Properties predicted by machine learning for known or invented materials (not calculations)

ML-DFT (r2SCAN) run on Y5Rh2Bi (space group I4/mcm, #140) finished: density of states at the Fermi level with spin-orbit coupling = 0.82 per eV per atom
ML-DFT (r2SCAN) run on V12WO3 (space group Pmmm, #47) finished: reflectivity for light of wavelength 550 nm = 60.9 %
ML-DFT (r2SCAN) run on Sr3Be23CoTc (space group P2_1/m, #11) finished: ρ_calc = 3.13 g/cm3
ML-DFT (r2SCAN) run on BaMg4Ag2In (space group P-42m, #111) finished: λ × ρ0 = 17.6 ×10⁻¹⁶ Ω m²